ML-DFT-r2SCAN gives K2H6TeO10S in P2_1/c, monoclinic a r2SCAN gap without SOC of 4.30 eV.
ML-DFT-r2SCAN predicts that the (114) surface of Ac3La2Ga5Se10O5 in P1 (from the bulk band edges) has an E_vac − E_CBM of 3.08 eV.
ML-DFT-r2SCAN predicts that a neutral Al vacancy in AlHf3C2 in P6_3/mmc, hexagonal (Al-rich) has a formation energy of the unrelaxed defect of 3.06 eV.
ML-r2SCAN+U predicts that RuO(OH) in Pmn21 has a vibrational free energy at 1000 K of -70 meV per atom.